Estimated by a model fitted to DFT

## MgO (space group Fm-3m), N on O's site next to interstitial Cl
surrogate HSE06 results
remark: shallow levels aren't counted
transition level above valence band (-1/-2): 4.93 eV

## rutile SnO2, S_O-S_O pair
ML-estimated HSE06 results
remark: shallow levels aren't counted
thermodynamic +4/+2 level above the valence band: 0.88 eV